Task: estimate the ML-r²SCAN result for H28C26SeSN4O6 [P1].
Answer: modulus of rigidity 4.69 GPa